According to ML-r2SCAN+U, Ba2NiPdO5 (Cmc21) has a largest local spin moment inside an integration sphere of 1.5 μB.
According to ML-r2SCAN+rVV10, In4Rh2CuAgGe4 (P-6m2) has a Young's modulus of elasticity of 88 GPa.
According to ML-HSE06+SOC, the In<sub>0.5</sub>Al<sub>0.1875</sub>Ga<sub>0.3125</sub>As–Al<sub>0.8125</sub>In<sub>0.1875</sub>As heterointerface on a (001) GaAs substrate has an estimated E<sub>g</sub>(In<sub>0.1875</sub>Al<sub>0.8125</sub>As) of 1.8 eV.
According to ML-r2SCAN, Ta2MoC2 (P4/mmm) has a volume of 12 Å^3/atom.